# Approximate values from a learned model for materials that may not exist

ordered Ba1.5Ca1.5Y2 (Amm2) by ML-r2SCAN → ε″ (interband, 1.25 eV) 24.3
C4MgNi4 (P42/n) by ML-r2SCAN → ε″ (interband, 1.25 eV) 21.9
Bi3Ca2 (Immm) by ML-r2SCAN+rVV10 → ε″ (interband, 1.25 eV) 12.2
Ga9Hf2Sc (P4/mmm) by ML-r2SCAN → ε″ (interband, 1.25 eV) 25.0
Ca4MnSiSr (R3) by ML-r2SCAN → ε″ (interband, 1.25 eV) 19.3
Ca13Ir2LiPd (Amm2) by ML-r2SCAN → ε″ (interband, 1.25 eV) 18.8
KPt2In5 (Immm) by ML-r2SCAN → ε″ (interband, 1.25 eV) 33.7
Pt5RuTi2 (Pbam) by ML-r2SCAN → ε″ (interband, 1.25 eV) 34.8
AgAuCa6In5Ni2 (P4/nmm) by ML-r2SCAN → ε″ (interband, 1.25 eV) 24.4
Sc2Si3 (P2/m) by ML-r2SCAN → ε″ (interband, 1.25 eV) 33.0
Mg2Pd3Ru4 (C2/m) by ML-r2SCAN → ε″ (interband, 1.25 eV) 57.2
Mg2Rh3Sb2 (R3m) by ML-r2SCAN → ε″ (interband, 1.25 eV) 21.3
Ni4Si6Te (I-42m) by ML-r2SCAN → ε″ (interband, 1.25 eV) 20.6
BaLaRh (R-3m) by ML-r2SCAN+rVV10 → ε″ (interband, 1.25 eV) 17.0
Ba4IrO12Ti3 (Im-3m) by ML-r2SCAN → ε″ (interband, 1.25 eV) 0.154
AuRh5Sc6 (Immm) by ML-r2SCAN → ε″ (interband, 1.25 eV) 17.2
Al3CuNb3Si2 (P-62m) by ML-r2SCAN → ε″ (interband, 1.25 eV) 29.6
YbAg2Si2 (P4/nmm) by ML-r2SCAN → ε″ (interband, 1.25 eV) 20.3
Ba2Cu2In (Immm) by ML-r2SCAN → ε″ (interband, 1.25 eV) 24.5
HoSY2 (Pmn21) by ML-r2SCAN → ε″ (interband, 1.25 eV) 21.7
La3Tl2Zn6Bi4Au10 (P-6m2) by ML-r2SCAN → ε″ (interband, 1.25 eV) 36.3
Ni8P2Zn3 (Cmmm) by ML-r2SCAN → ε″ (interband, 1.25 eV) 35.2
Co2H2La2P3Y (I4/mmm) by ML-r2SCAN → ε″ (interband, 1.25 eV) 16.9
Sc4Ir7Sn6 (Im-3m) by ML-r2SCAN → ε″ (interband, 1.25 eV) 11.3
BaLa2Mg (P4mm) by ML-r2SCAN → ε″ (interband, 1.25 eV) 32.3
AuC2Hf4Sb (P-6m2) by ML-r2SCAN → ε″ (interband, 1.25 eV) 32.4
MgZrCoY (F-43m) by ML-r2SCAN → ε″ (interband, 1.25 eV) 26.1
Au3CaPdSr3 (Cmcm) by ML-r2SCAN → ε″ (interband, 1.25 eV) 16.9
Ti3Ge2(CAs)2As (I4/mmm) by ML-r2SCAN → ε″ (interband, 1.25 eV) 21.9
HfZr2Ni4Ti4 (Immm) by ML-r2SCAN → ε″ (interband, 1.25 eV) 35.1
PdIn2 (Pnma) by ML-r2SCAN → ε″ (interband, 1.25 eV) 36.1
As3Ca6In2Zn5 (Cmcm) by ML-r2SCAN → ε″ (interband, 1.25 eV) 14.7